1. Mn2GaBi3Te8 in P1, #1: ML-r2SCAN, quasi-harmonic to first order mean linear thermal expansion at 300 K by r2SCAN 13.9 10⁻⁶/K
2. BZO in C2/c, #15, Ba vacancy (V_Ba) diffusion, ion charge: 2, path: the easiest: ML-HSE06 on a learned potential's paths migration barrier 2.39 eV
3. RaAtF(112) surface in P4/nmm, #129: ML-r2SCAN+rVV10 ionization potential 5.17 eV
4. Ir3Ta3Se8 in R-3m, #166: ML-r2SCAN formation energy -0.53 eV per atom
5. non-crystalline Ge0.93Ga0.07O1.965: ML-r2SCAN+rVV10 (remark: a learned potential made the glass) formation energy -1.71 eV/atom
6. AgNbO3/KTaO3 on SrTiO3(001): an ML model of a dielectric-dependent hybrid+SOC (remark: this method failed a lab check) electron barrier from the first layer into the second 0.61 eV
7. Li13Co11N12 in P1, #1, neutral N vacancy, nitrogen chemical potential at its upper limit: ML-PBEsol formation energy 1.22 eV
8. RbCa2BiTi4O12 in P4mm: ML-r2SCAN formation energy -3.03 eV per atom